## BiH₆N₇O₁₀ in No. 14
ML-r2SCAN+rVV10 results
effective hole mass: 6.9 m_0

## Sr₂ZnTeS₅ in No. 36
ML-r2SCAN+rVV10, without spin-orbit coupling, averaged at 300 K, over all directions results
mean hole effective mass mh*: 0.61 m_0

## CsOsO₄ (cesium osmium oxide) in No. 88
ML-r2SCAN results
effective hole mass: 33 m_0

## Na₄Ta₂Se₁₁ (sodium tantalum selenide) in No. 29
ML-r2SCAN+rVV10 results
effective hole mass: 3.7 m_0